Output of a DFT surrogate for possibly hypothetical materials:

With ML-r²SCAN, we obtain for Na2NiO2Rb in I4/mmm (at a temperature of 300 K) a lattice thermal conductivity (c) of 1.97 W/(m K).
Calculations on Zr2Se3Te in P-3m1 (at 300 K) with ML-r2SCAN+rVV10 yield a lattice thermal conductivity (c) of 1.47 W/(m K).
Calculations on Mn2MoO6Si in P1 (at a temperature of 300 K) with ML-r2SCAN+U yield a lattice thermal conductivity (c) of 5.5 W/(m K).
With ML-r²SCAN, we obtain for O3Se in R-3c (at a temperature of 300 K) a lattice thermal conductivity (c) of 45 W/(m K).
Calculations on MgNb2O9Sr3 in P-3m1 (at a temperature of 300 K) with ML-r²SCAN yield a lattice thermal conductivity (c) of 2.92 W/(m K).
Calculations on CaO6W2 in C2/m (at a temperature of 300 K) with ML-r2SCAN+U yield a lattice thermal conductivity (c) of 3.8 W/(m K).
With ML-r2SCAN+rVV10, we obtain for Br4Cl2Mo4S4Tc in P-1 (at a temperature of 300 K) a lattice thermal conductivity (c) of 1.47 W/(m K).
With ML-r2SCAN+U, we obtain for Ba8Fe2O13Ru2 in C2/m (at a temperature of 300 K) a lattice thermal conductivity (c) of 2.87 W/(m K).
With ML-r²SCAN, we obtain for CaKNaO2 in C2/c (at a temperature of 300 K) a lattice thermal conductivity (c) of 2.65 W/(m K).
Calculations on Rb4LiGa2AgBi4 in P1 (at 300 K) with ML-r2SCAN+rVV10 yield a lattice thermal conductivity (c) of 0.51 W/(m K).
Calculations on Dy3GdGe3S12 in P21/m (at a temperature of 300 K) with ML-r²SCAN yield a lattice thermal conductivity (c) of 1.06 W/(m K).
Calculations on BeZrN2 in Pna21 (at 300 K) with ML-r²SCAN yield a lattice thermal conductivity (c) of 12.1 W/(m K).